Surrogate-model predictions

ML-r2SCAN+rVV10 run on YIr2(110) [Fd-3m]/ThN(100) [Fm-3m] finished: interface separation energy = 3.49 J m-2
ML-r2SCAN+rVV10 run on Pm-3m CuAu3(111) on P6/mmm LaCu2(0001) finished: interface separation energy = 2.59 J m-2
ML-r2SCAN+rVV10 run on Fe4N(111) [Pm-3m]/BaPd(010) [Cmcm] finished: interface separation energy = 1.68 J m-2
ML-r2SCAN+rVV10 run on Cu2SnTe3(101) [Imm2]/CaO2H2(0001) [P-3m1] (remark: this method failed a lab check: work of separation) finished: interface separation energy = 0.24 J m-2
ML-r2SCAN+rVV10 run on P4/nmm InBi(102) on Fm-3m Ni(100) finished: interface separation energy = 2.3 J m-2
ML-r2SCAN+rVV10 run on Pt(111) coating on TaSi2(0001) (remark: this method has passed no lab check, and failed one on pairs that react) finished: work of interfacial separation per unit area = 4.52 J m-2
ML-r2SCAN+rVV10 run on PtAl(111) [P213]/SmRh(100) [Pm-3m] finished: interface separation energy = 3.96 J m-2
ML-r2SCAN+rVV10 run on ZrTe(10-11) [P-6m2]/Mo3Si(100) [Pm-3n] finished: interface separation energy = 3.33 J m-2
ML-r2SCAN+rVV10 run on KLaTe2(0001) [R-3m]/Be2C(111) [Fm-3m] finished: interface separation energy = 0.15 J m-2
ML-r2SCAN+rVV10 run on Pb(001) coating on MgSiN2(100) (remark: this method failed its lab check) finished: work of interfacial separation per unit area = 0.86 J m-2
ML-r2SCAN+rVV10 run on SrPd2(110) [Fd-3m]/NdPt2(110) [Fd-3m] finished: interface separation energy = 3.25 J m-2
ML-r2SCAN+rVV10 run on Zn(0001) [P63/mmc]/FePt(101) [P4/mmm] finished: interface separation energy = 3.33 J m-2
ML-r2SCAN+rVV10 run on P43212 ZnP2(001) on I4/mmm CaO2(001) finished: interface separation energy = 0.56 J m-2
ML-r2SCAN+rVV10 run on I4/mcm Ta2Ni(211) on P63/mmc Ti2AlN(0001) finished: interface separation energy = 5 J m-2
ML-r2SCAN+rVV10 run on TaB2(10-11) [P6/mmm]/Bi2Te2Se(0001) [R-3m] (remark: this method failed a lab check: work of separation) finished: interface separation energy = 0.6 J m-2
ML-r2SCAN+rVV10 run on Ni3N(10-11) [P6322]/Ni3Se2(10-11) [R32] finished: interface separation energy = 2.48 J m-2
ML-r2SCAN+rVV10 run on Ir3Ge7(110) [Im-3m]/Cu2O(110) [Pn-3m] (remark: this method failed a lab check: work of separation) finished: interface separation energy = 2.22 J m-2
ML-r2SCAN+rVV10 run on TiB2(10-11) [P6/mmm]/NiCl2(0001) [R-3m] (remark: this method failed a lab check: work of separation) finished: interface separation energy = 0.48 J m-2
ML-r2SCAN+rVV10 run on Fm-3m NbN(100) on Fm-3m Cs2SnCl6(100) (remark: this method failed a lab check: work of separation) finished: interface separation energy = 0.36 J m-2
ML-r2SCAN+rVV10 run on Er(10-10) [P63/mmc]/GdSb(100) [Fm-3m] finished: interface separation energy = 1.97 J m-2
ML-r2SCAN+rVV10 run on Pnma IrSi(101) on I4/mmm Sr2ZnN2(110) (remark: this method failed a lab check: work of separation) finished: interface separation energy = 1.69 J m-2
ML-r2SCAN+rVV10 run on I41/a SrMoO4(001) on Cmcm La3TaO7(100) finished: interface separation energy = 0.63 J m-2
ML-r2SCAN+rVV10 run on InS(010) [Pnnm]/BaAl2O4(0001) [P6322] finished: interface separation energy = 1.11 J m-2
ML-r2SCAN+rVV10 run on TiAl3(101) [I4/mmm]/Hf(10-11) [P63/mmc] finished: interface separation energy = 3.49 J m-2
ML-r2SCAN+rVV10 run on P63/mmc Zr2InN(0001) on Fm-3m Ni(110) finished: interface separation energy = 4.78 J m-2
ML-r2SCAN+rVV10 run on LaN(100) [Fm-3m]/As2O5(100) [P212121] finished: interface separation energy = 2.63 J m-2
ML-r2SCAN+rVV10 run on KNdS2(0001) [R-3m]/MoS2(0001) [R3m] finished: interface separation energy = 0.26 J m-2
ML-r2SCAN+rVV10 run on TiC(100) [Fm-3m]/Ti5Se4(110) [I4/m] finished: interface separation energy = 1.17 J m-2
ML-r2SCAN+rVV10 run on PtCoO2(01-12) [R-3m]/MnPt(101) [P4/mmm] finished: interface separation energy = 2.59 J m-2
ML-r2SCAN+rVV10 run on Xe(100) [Fm-3m]/SnO2(100) [P42/mnm] finished: interface separation energy = 0.17 J m-2
ML-r2SCAN+rVV10 run on Zr3Te(110) [I-4]/TaGe2(10-10) [P6222] finished: interface separation energy = 4.08 J m-2
ML-r2SCAN+rVV10 run on FeRh(110) [Pm-3m]/Ti3Ge(110) [I-4] finished: interface separation energy = 3.64 J m-2